# Estimates from a network trained on simulations for known or invented materials (not calculations)

At the ML-DFT-HSE06 level, a missing Cd atom (v_{Cd}) in Li2CdSe2S (space group Cmc2_1) (remark: further charges may be stable) shows an acceptor ionization energy (0/1-) of 0.99 eV.
At the ML-r2SCAN with HSE06 band edges level, Ga-site Mg (Mg_{Ga}) in GaAl2N3 (space group Pnnm) (remark: further charges may be stable) shows an acceptor ionization energy (0/1-) of 0.97 eV.
According to ML-PBE0, Ta on Al's site in Al2O3 (space group R-3c) (remark: further charges may be stable) has an acceptor ionization energy (0/1-) of 7.75 eV.
According to ML-r2SCAN with HSE06 band edges, Ge-site Si (Si_{Ge}) in chalcopyrite BeGeP2 (remark: further charges may be stable) has an acceptor ionization energy (0/1-) of 1.91 eV.